Properties predicted by machine learning (not first-principles results).

Within ML-r2SCAN with hybrid band edges, amorphous Hf0.7Ta0.3O1.31N0.56 on GaSb (remark: a learned potential made the glass; this method failed a lab check) is found to have a conduction band offset (insulator relative to the semiconductor) of 1.31 eV.

Within ML-DD-RSH-CAM, the point defect Ba_O in NaCa2Si3O8(OH) [P-1, no. 2] (remark: further charges may be stable) is found to have a transition level ε(+1/0) measured from the VBM of 6.13 eV.

single-layer platinum diselenide contacted by hafnium ditelluride was studied in ML-r2SCAN+rVV10 with HSE06 band edges (remark: this method failed a lab check), where its n-type barrier height equals 0.80 eV.

A (3-1-21)-oriented surface of ordered Mg0.875Cd0.125P2 [R3, no. 146] was studied in ML-DFT-r2SCAN, where its γ_surf equals 0.74 J m⁻².

Within ML-r2SCAN with hybrid band edges, amorphous Nb0.8Zr0.2O2.06N0.23 on GaN (remark: a learned potential made the glass; this method failed a lab check) is found to have a conduction band offset (insulator relative to the semiconductor) of 0.60 eV.

Within an ML model of a dielectric-dependent hybrid + spin-orbit coupling, the β-(AlxGa1−x)2O3 (x = 0.375)/β-Al0.25In0.25Ga1.5O3 heterojunction, pseudomorphic on β-AlGaO3(010) (remark: this method failed a lab check) is found to have a CBM of the second layer relative to the first layer of -0.89 eV.

Within ML-DFT-HSE06, a neutral O vacancy in Ba5Cd2Sb4O2 [C2/m] (O-rich) is found to have a formation energy E_f of 4.69 eV.

Within ML-r2SCAN with hybrid band edges, the Si0.9Mg0.1O1.9/InGaAs2 insulator-semiconductor interface (remark: a learned potential made the glass; this method failed a lab check) is found to have a conduction band offset (insulator relative to the semiconductor) of 4.48 eV.